Rough figures, taken from calculations and perturbed at random.

Approximate PBE0 puts the binding energy of the complex (isolated defects minus complex) for Mg(Si)[0] + O(N)[+] → (Mg(Si)–O(N))[+] for Mg on Si's site next to O on N's site in beta-Si3N4 (P63/m) at about 1.4 eV.
Question: For Zr(Al)–Y(Al) in 2H-AlN, what is the binding energy of the complex (isolated defects minus complex) for Y(Al)[0] + Zr(Al)[-] → (Y(Al)–Zr(Al))[-] in approximate PBE0? Answer: 0.89 eV.
For P(C)–O(C) in 4H-SiC (P63mc), the binding energy of the complex (isolated defects minus complex) for n-type limit, E_F = E_c expected from approximate HSE06 is 1.51 eV.
The predicted binding energy of the complex (isolated defects minus complex) for Li(Al)[0] + Zn(Al)[-] → (Li(Al)–Zn(Al))[-] for Li on Al's site next to Zn on Al's site in wurtzite AlN (P63mc), using approximate HSE06, is 0.37 eV.
The approximate PBE0 functional places the binding energy of the complex (isolated defects minus complex) for P(Si)[-] + P(Si)[+] → (P(Si)–P(Si))[0] for P(Si)–P(Si) in HfSiO4 (I41/amd) at about -0.3 eV.
In approximate HSE06, the binding energy of the complex (isolated defects minus complex) for p-type limit, E_F = E_v associated with Cd on Ga's site next to Mg on Ga's site in zinc-blende GaP (F-43m) is 0.6 eV.
With the approximate r²SCAN functional, the binding energy of the complex (isolated defects minus complex) for Ag(Zn)[-] + V(Zn)[2-] → (Ag(Zn)–V(Zn))[3-] for V(Zn)–Ag(Zn) in wurtzite ZnO (P63mc) works out to -1.02 eV.
The approximate PBE0 data give the binding energy of the complex (isolated defects minus complex) for Ca(Al)[-] + V(Al)[3-] → (Ca(Al)–V(Al))[4-] for V(Al)–Ca(Al) in 2H-AlN (remark: Ca_Al–v_Al(-4) may not be converged; Ca_Al–v_Al can rearrange into a lower defect; v_Al can rearrange into a lower defect) as -0.5 eV.
Note that the approximate PBE0 binding energy of the complex (isolated defects minus complex) for S(O)[4+] + V(Hf)[0] → (S(O)–V(Hf))[4+] for V(Hf)–S(O) in monoclinic HfO2 (remark: the host may rearrange around S_O–v_Hf(+4); S_O–v_Hf can rearrange into a lower defect; the host may rearrange around v_Hf(0)) is about 8.7 eV.
Next is N(O)–Ca(La) in rhombohedral AlLaO3, where approximate HSE06 puts the binding energy of the complex (isolated defects minus complex) for Ca(La)[-] + N(O)[0] → (Ca(La)–N(O))[-] at about 0.2 eV.
Turning to B on Mg's site next to Li on Mg's site in MgO (Fm-3m), the approximate PBE0 binding energy of the complex (isolated defects minus complex) for B(Mg)[+] + Li(Mg)[0] → (B(Mg)–Li(Mg))[+] amounts to 0.92 eV.
The approximate PBE0 value of the binding energy of the complex (isolated defects minus complex) for F(O)[+] + F(O)[+] → (F(O)–F(O))[2+] for F(O)–F(O) in sinoite (Si2N2O) is -1.0 eV.
System: Ta(Zr)–Si(Zr) in monoclinic ZrO2 (P21/c); functional: approximate PBE0; binding energy of the complex (isolated defects minus complex) for Si(Zr)[-] + Ta(Zr)[0] → (Si(Zr)–Ta(Zr))[-]: about -0.2 eV.
In the case of Sr(Zr)–Nb(Zr) in monoclinic ZrO2, the binding energy of the complex (isolated defects minus complex) for Nb(Zr)[0] + Sr(Zr)[2-] → (Nb(Zr)–Sr(Zr))[2-] from approximate PBE0 is about 0.36 eV.
At the approximate r²SCAN level, the binding energy of the complex (isolated defects minus complex) for Mg(Si)[0] + P(Si)[+] → (Mg(Si)–P(Si))[+] for P(Si)–Mg(Si) in 4H-SiC is 0.64 eV.
With exchange and correlation described by approximate HSE06, the binding energy of the complex (isolated defects minus complex) for n-type limit, E_F = E_c for V(Ga)–Zn(Ga) in cubic GaSb is -0.69 eV.
For a system consisting of Cl on O's site next to a vacancy of O in wurtzite ZnO (P63mc), the approximate PBE0 binding energy of the complex (isolated defects minus complex) for Cl(O)[+] + V(O)[0] → (Cl(O)–V(O))[+] is about 0.22 eV.
The approximate HSE06 data give the binding energy of the complex (isolated defects minus complex) for n-type limit, E_F = E_c for F(i)–Sr(Hf) in baddeleyite-type HfO2 (remark: Sr_Hf–F_i can rearrange into a lower defect; F_i can rearrange into a lower defect) as about -0.01 eV.
